Learned estimates of DFT results for real and hypothetical materials:

* Nb(110)/C-terminated W2C(110) (ζ-Fe2N type): ML-r²SCAN+rVV10 (remark: this method failed a lab check) reversible work per unit area to separate the interface into two free surfaces 4.44 J m-2
* rhombohedral MnTi2P3O12 [R-3c]: ML-r²SCAN+U incompressibility 148 GPa
* orthorhombic Sb2Se3(100)/cubic BN(100) interface: ML-r²SCAN+rVV10 with HSE06 band edges valence band offset of Sb2Se3 with respect to BN 0.84 eV
* orthorhombic MgCaF4 [Pbcn], interstitial F: ML-r²SCAN with HSE06 band edges (remark: further charges may be stable) acceptor level (-/0) above Ev 2.74 eV
* single-layer ZrNCl/Nb2CS2: ML-r²SCAN+rVV10 rigid work of separation 0.25 J m-2
* KNbO3/CaHf0.25Ti0.75O3 heterojunction, strained to PrScO3 (001): an ML model of a dielectric-dependent hybrid + spin-orbit coupling (remark: this method failed a lab check) conduction band offset of CaHf0.25Ti0.75O3 with respect to KNbO3 0.83 eV
* monoclinic WLaO4Cl [P21/c], interstitial Cl, growth conditions giving the lowest defect formation energy: ML-r²SCAN with HSE06 band edges (remark: further charges may be stable) formation energy (EF = Eg/2) 2.10 eV
* tetragonal InGaSb2(100) [zincblende (110)]/cubic Cu2O(110) interface: ML-r²SCAN+rVV10 with HSE06 band edges valence band offset of InGaSb2 with respect to Cu2O 0.91 eV
* NaRh2H7 [Cmmm]: ML-r²SCAN formation enthalpy -0.14 eV atom⁻¹
* crystalline Hf3Ti on top of a-Al2O3: ML-r²SCAN (remark: a learned potential made the glass; this method failed a lab check) EWF 3.59 eV
* monoclinic WAlO4 [C2/m], N incorporated on the O sublattice, growth conditions giving the lowest defect formation energy: ML-r²SCAN with HSE06 band edges (remark: further charges may be stable) formation energy (EF = Eg/2) 1.22 eV
* melt-quenched amorphous Fe-B-Si-Nb (16 at.% B, 9 at.% Si and 8 at.% Nb, balance Fe): ML-r²SCAN (remark: a learned potential made the glass) per-atom formation energy -0.03 eV atom⁻¹
* crystalline Nb3TiN4 on amorphous Al2O3: ML-r²SCAN (remark: a learned potential made the glass) unrelaxed work of adhesion 1.22 J m-2
* monoclinic AlGa3N4(010) [wurtzite (11-20)] with a rhombohedral TlErS2(0001) overlayer: ML-r²SCAN+rVV10 (remark: this method failed a lab check) work per unit area to separate the interface into two free surfaces 0.30 J m-2
* monoclinic Mn2Bi3ISeS7 [P21/m], (101) slab: ML-r²SCAN+rVV10 ionization potential (IP) 5.51 eV
* rhombohedral AlMnNaO3 [R3m]: ML-r²SCAN+U mh 4.7 m₀
* orthorhombic YBr3 [Cmcm], absolute temperature 300 K: ML-r²SCAN+rVV10 κ_lat without phonon-isotope scattering 2.36 W/mK
* Mn3TcIr2F18 [P-1]: ML-r²SCAN+U and HSE06 ε(0) 5.96
* glassy aluminum yttrium tellurium oxide (Y/(Al+Y+Te) = 0.33, Te/(Al+Y+Te) = 0.08): ML-r²SCAN+rVV10 (remark: a learned potential made the glass) modulus of elasticity in tension 119 GPa
* In0.4375Al0.125Ga0.4375P/Al0.5Ga0.5As0.4375P0.5625 on GaAs(001): ML-HSE06 + spin-orbit coupling (remark: this method failed a lab check) conduction band offset of Al0.5Ga0.5As0.4375P0.5625 with respect to In0.4375Al0.125Ga0.4375P -0.18 eV
* amorphous P46Se54: ML-r²SCAN with HSE06's shift (remark: a learned potential made the glass; this method failed a lab check) predicted optical gap E_opt from Tauc extrapolation 1.72 eV
* CdSnO2 [P21/c], (100) surface: ML-r²SCAN specific surface energy 0.21 J m-2
* monoclinic Cs2Ca8Sb [C2/m]: ML-r²SCAN unscreened plasma frequency 1.68 eV
* Ho2IrNi3 [R-3m]: ML-r²SCAN formation enthalpy -0.60 eV atom⁻¹
* tetragonal Ga7Cu4Si14Pt5W14 [P4/mbm], (211) slab: ML-r²SCAN work function φ 4.68 eV
* ZrRuSi/AlN(0001) metal-semiconductor junction: ML-r²SCAN with HSE06 band edges (remark: this method failed a lab check) electron injection barrier 2.68 eV
* glassy SiAlON (21.4 at.% Si, 19.8 at.% Al, 31.1 at.% O and 27.6 at.% N): ML-r²SCAN with HSE06's shift (remark: a learned potential made the glass; this method failed a lab check) predicted optical gap E_opt from Tauc extrapolation 5.08 eV
* LuNiGe2 [Cmcm], (041) surface: ML-r²SCAN work function φ 4.03 eV
* orthorhombic NiNa2Br4 [Cmmm]: ML-r²SCAN and r²SCAN+rVV10 electronic dielectric constant 3.24
* Au(001)/Nb-terminated Nb2AlC(0001) (211 MAX type): ML-r²SCAN+rVV10 (remark: this method failed a lab check) reversible work per unit area to separate the interface into two free surfaces 4.33 J m-2
* rhombohedral Pt5PdZn3Zr6Mg2 [R3m]: ML-r²SCAN formation enthalpy -0.86 eV atom⁻¹
* orthorhombic In2ScY [Ima2], (110) slab: ML-r²SCAN work function φ 3.66 eV